Machine-learning estimates, not calculations

α-GaGeTe(0001) deposited on hexagonal Sc2O2S(0001)
functional: estimated r2SCAN+rVV10
ideal work of separation: 0.26 J/m2

hexagonal BaAg5(10-10) deposited on hexagonal MgTe(10-10)
functional: estimated r2SCAN+rVV10
remark: this method failed a lab check: work of separation
ideal work of separation: 1 J/m2

D0a Cu3Al(100) deposited on tetragonal Mo5Si3(110)
functional: estimated r2SCAN+rVV10
ideal work of separation: 3.48 J/m2

tetragonal Ni3P(110) deposited on cubic C(110)
functional: estimated r2SCAN+rVV10
remark: this method failed a lab check: work of separation
ideal work of separation: 3.17 J/m2

R-3m B6P(01-12) on F-43m AlP(110)
functional: estimated r2SCAN+rVV10
ideal work of separation: 2.36 J/m2

Fd-3m LiGa(110) on Fm-3m HfN(100)
functional: estimated r2SCAN+rVV10
ideal work of separation: 1.6 J/m2

Cu3Au-type HfIr3(100) deposited on trigonal CaCd2Sb2(0001)
functional: estimated r2SCAN+rVV10
remark: this method failed a lab check: work of separation
ideal work of separation: 2.79 J/m2

orthorhombic TiGe2(010) deposited on hexagonal ZrNi3(10-10)
functional: estimated r2SCAN+rVV10
ideal work of separation: 3.47 J/m2

tetragonal ZrSiSe(001) deposited on orthorhombic AgCuS(110)
functional: estimated r2SCAN+rVV10
remark: this method failed a lab check: work of separation
ideal work of separation: 0.53 J/m2

orthorhombic Pd3Te2(110) deposited on orthorhombic YF3(101)
functional: estimated r2SCAN+rVV10
remark: this method failed a lab check: work of separation
ideal work of separation: 0.47 J/m2

SiO2(100) (P41212) deposited on trirutile-type Bi2MgO6(110)
functional: estimated r2SCAN+rVV10
ideal work of separation: 2.7 J/m2

P-6m2 MoP(10-11) on P63/mmc Pm(0001)
functional: estimated r2SCAN+rVV10
ideal work of separation: 3.21 J/m2

tetragonal Rb2HgO2(001) deposited on cubic ZrOS(100)
functional: estimated r2SCAN+rVV10
ideal work of separation: 1.24 J/m2

cubic LaZn(100) deposited on cubic FeNi3(100)
functional: estimated r2SCAN+rVV10
ideal work of separation: 3.79 J/m2

orthorhombic PdGe(101) deposited on hexagonal CaAgAs(10-10)
functional: estimated r2SCAN+rVV10
remark: this method failed a lab check: work of separation
ideal work of separation: 1.77 J/m2

cubic LaSe(100) deposited on cubic K2SnCl6(100)
functional: estimated r2SCAN+rVV10
remark: this method failed a lab check: work of separation
ideal work of separation: 0.92 J/m2